Estimated by a model fitted to DFT

1. zinc metavanadate (201) covered by Bi$_{2}$Te$_{2}$Se (0001): surrogate r2SCAN+rVV10 work of separation 0.29 J/m²
2. Ca$_{3}$Ti$_{2}$O$_{7}$ (100) covered by indium (110): surrogate r2SCAN+rVV10 (remark: this method failed a lab check: work of separation) work of separation 0.67 J/m²
3. Ge$_{2}$As$_{2}$Te$_{5}$ (0001) covered by calcium (111): surrogate r2SCAN+rVV10 (remark: this method failed a lab check: work of separation) work of separation 2.37 J/m²
4. Bi$_{2}$Te$_{2}$Se (0001) covered by TiRu (110): surrogate r2SCAN+rVV10 (remark: this method failed a lab check: work of separation) work of separation 1.7 J/m²
5. sodium (100) covered by Pt$_{2}$Ge$_{3}$ (100): surrogate r2SCAN+rVV10 work of separation 1.39 J/m²
6. lanthanum tantalate (001) covered by titanium trialuminide (001): surrogate r2SCAN+rVV10 (remark: this method failed a lab check: work of separation) work of separation 1.36 J/m²
7. Im-3m Ta(110) on I-42d ZnSiAs2(100): surrogate r2SCAN+rVV10 (remark: this method failed a lab check: work of separation) work of separation 2.83 J/m²
8. tellurium trioxide (01$\bar{1}$2) covered by Nb$_{2}$B$_{3}$ (010): surrogate r2SCAN+rVV10 (remark: this method failed a lab check: work of separation) work of separation 6.72 J/m²
9. Y$_{3}$Ge$_{4}$ (001) covered by niobium diboride (10$\bar{1}$1): surrogate r2SCAN+rVV10 work of separation 2.1 J/m²
10. Fm-3m Ir2P(100) on I41/amd YSi2(103): surrogate r2SCAN+rVV10 work of separation 5.48 J/m²
11. Pnma Ni2Si(001) on Pnma TiSi(110): surrogate r2SCAN+rVV10 work of separation 3.88 J/m²
12. Ba$_{2}$NF (0001) covered by osmium (10$\bar{1}$0): surrogate r2SCAN+rVV10 (remark: this method failed a lab check: work of separation) work of separation 1.27 J/m²
13. P6/mmm HfB2(0001) on 6H SiC(0001)B: surrogate r2SCAN+rVV10 (remark: this method failed a lab check: work of separation) work of separation 6.39 J/m²
14. calcium magnesium nitride (0001) covered by iron(II,III) oxide (100): surrogate r2SCAN+rVV10 (remark: this method failed a lab check: work of separation) work of separation 1.88 J/m²
15. lanthanum antimonide (100) covered by V$_{3}$Ge (100): surrogate r2SCAN+rVV10 work of separation 2.44 J/m²
16. aluminum phosphide (110) covered by hafnium disilicide (021): surrogate r2SCAN+rVV10 (remark: this method failed a lab check: work of separation) work of separation 1.19 J/m²
17. niobium-tin (111) covered by PtCoO$_{2}$ (0001): surrogate r2SCAN+rVV10 work of separation 5.86 J/m²
18. CdZnTe$_{2}$ (112) [zincblende (110)] covered by body-centered cubic tungsten (110): surrogate r2SCAN+rVV10 (remark: this method failed a lab check: work of separation) work of separation 1.97 J/m²
19. I4/mcm Pt3Ge(211) on P4/mmm FePt(100): surrogate r2SCAN+rVV10 work of separation 4.05 J/m²
20. mercury polonide (100) covered by yttrium phosphide (100): surrogate r2SCAN+rVV10 work of separation 0.89 J/m²
21. copper dialuminide (101) covered by iron palladium (101): surrogate r2SCAN+rVV10 work of separation 3.18 J/m²
22. TiPtGe (110) covered by indium arsenide (110): surrogate r2SCAN+rVV10 work of separation 2.36 J/m²
23. cadmium chloride (0001) covered by germanium selenide (100): surrogate r2SCAN+rVV10 work of separation 0.24 J/m²
24. Pm-3m ZrRh3(100) on P4/mbm Hf3Ge2(111): surrogate r2SCAN+rVV10 work of separation 5.08 J/m²